These calculated values have been blurred a little, so none is exact

corundum (alumina), pair made of Y substituting for Al and Ti substituting for Al; approximate HSE; E_bind (energy cost of separating the pair) for EF at the VBM -0.11 eV
monoclinic HfO2 [P21/c], Al on Hf's site next to Si on Hf's site; approximate HSE; E_bind (energy cost of separating the pair) for neutral pair from neutral constituents 1.13 eV
wurtzite gallium nitride, pair made of Sn substituting for Ga and O substituting for N; approximate HSE; E_bind (energy cost of separating the pair) for neutral pair from neutral constituents 0.92 eV
4H-silicon carbide [P63mc], pair made of Ge substituting for Si and Ga substituting for Si; approximate HSE; E_bind (energy cost of separating the pair) for EF at the CBM -0.37 eV
zinc blende gallium arsenide [F-43m], pair made of Si substituting for Ga and an As-on-Ga antisite defect; approximate HSE; E_bind (energy cost of separating the pair) for As_Ga[1+] + Si_Ga[1+] -> (As_Ga-Si_Ga)[2+] -0.65 eV